# A fitted model's guesses for materials that may not exist

[ML-HSE] C22H38N2O6S2 [P-1]: estimated band gap = 5.5 eV